Machine-learning estimates, not calculations

Task: estimate the ML-predicted HSE06 result for the O–O complex (O_i–O_Se) in 2H-WSe2 (P63/mmc, No. 194).
Answer: association energy (positive means attraction) for O_Se⁰ + O_i⁻² ⇌ (O_Se–O_i)⁻² 0.48 eV

Task: estimate the ML-estimated HSE06 result for the Be–Ge complex (Be_i–Ge_Si) in 4H-SiC.
Answer: association energy (positive means attraction) for Ge_Si⁰ + Be_i⁰ ⇌ (Ge_Si–Be_i)⁰ 0.03 eV

Q: What does surrogate HSE06 give for the Cl–Nb complex (Cl_i–Nb_Mo) in 2H-MoS2 (P63/mmc, No. 194)?
A: The association energy (positive means attraction) for Nb_Mo⁻¹ + Cl_i⁺¹ ⇌ (Nb_Mo–Cl_i)⁰ is 0.78 eV.

Task: estimate the surrogate HSE06 result for the Na–Hf complex (NaZn–HfZn) in ZnO.
Answer: association energy (positive means attraction) for neutral defects 3.59 eV